Crystal & Space group & Functional & Efficiency of an ideal solar cell 0.5 μm thick by direct absorption [%] \\
\hline
manganese(II) arsenate & P-1, triclinic & ML-r2SCAN+U shifted to the HSE06 gap & 1 \\
Ge8H16Br2S2Se & C2/c, monoclinic & ML-r2SCAN+rVV10 shifted to the HSE06 gap & 2 \\
Sr4FeO6 & R-3c, rhombohedral & ML-r2SCAN+U shifted to the HSE06 gap & 18 \\
C12H14N4O5 & P-1, triclinic & ML-r2SCAN+U shifted to the HSE06 gap & 2 \\
RbMgAlF6 & P-31c, trigonal & ML-r2SCAN shifted to the HSE06 gap & 0 \\
KCaP3O9 & P-6c2, hexagonal & ML-r2SCAN shifted to the HSE06 gap & 0 \\
Na2Ni5O10 & C2/m, monoclinic & ML-r2SCAN+U shifted to the HSE06 gap & 13 \\
C13H16AgClN2 & P-1, triclinic & ML-r2SCAN+rVV10 shifted to the HSE06 gap & 0 \\
Bi2ZnF8 & C2/m & ML-r2SCAN shifted to the HSE06 gap & 0 \\
Cs2ZrTeS2 & Cmcm, orthorhombic & ML-r2SCAN+rVV10 shifted to the HSE06 gap & 16 \\
Li3AlMo2O6(SbO4)2 & P-1, triclinic & ML-r2SCAN shifted to the HSE06 gap & 0 \\
P6H8Na2O11Se2 & P-1 & ML-r2SCAN+rVV10 shifted to the HSE06 gap & 0 \\
K5AgSb2 & P-1, triclinic & ML-r2SCAN+rVV10 shifted to the HSE06 gap & 21 \\
Rb2PdBi2 & Pmm2, orthorhombic & ML-r2SCAN+rVV10 shifted to the HSE06 gap & 17 \\
Li5CrBr8 & Cmmm, orthorhombic & ML-r2SCAN+U+rVV10 shifted to the HSE06 gap & 1 \\
K4CrAsO6 & C2, monoclinic & ML-r2SCAN+U shifted to the HSE06 gap & 0 \\
CsRb6NaTe8Pd4 & Cmc21, orthorhombic & ML-r2SCAN+rVV10 shifted to the HSE06 gap & 22 \\
KBi2SbS5 & Cmc21, orthorhombic & ML-r2SCAN+rVV10 shifted to the HSE06 gap & 22 \\
Ca(OH)I·4H2O & P-1, triclinic & ML-r2SCAN+rVV10 shifted to the HSE06 gap & 0 \\
CaAg2(CO3)2 & R-3, rhombohedral & ML-r2SCAN shifted to the HSE06 gap & 0 \\
Rb3La2BiS6 & C2/m & ML-r2SCAN shifted to the HSE06 gap + SOC & 3 \\
Mg4Zr2O11 & P-1, triclinic & ML-r2SCAN shifted to the HSE06 gap & 0 \\
H17C19IN3 & C2/m, monoclinic & ML-r2SCAN shifted to the HSE06 gap & 16 \\
RbBiGeS4 & P21/c & ML-r2SCAN+rVV10 shifted to the HSE06 gap & 5 \\
V5O4S & P63/mmc, hexagonal & ML-r2SCAN shifted to the HSE06 gap & 5 \\
Gd4Pd3S12 & R3c & ML-r2SCAN shifted to the HSE06 gap & 25 \\
C19H16ClNO2 & P-1, triclinic & ML-r2SCAN+rVV10 shifted to the HSE06 gap & 1 \\
C13H15BrF4Se2 & Cc & ML-r2SCAN+rVV10 shifted to the HSE06 gap & 0 \\
K4RbPaTeCl7 & I-42d, tetragonal & ML-r2SCAN+rVV10 shifted to the HSE06 gap & 0 \\
Si11H14O4 & P21, monoclinic & ML-r2SCAN+rVV10 shifted to the HSE06 gap & 0 \\
C22H20V2N4O12P2 & P-1, triclinic & ML-r2SCAN+rVV10 shifted to the HSE06 gap & 2 \\
PbY2S4 & Cmcm & ML-r2SCAN shifted to the HSE06 gap & 4 \\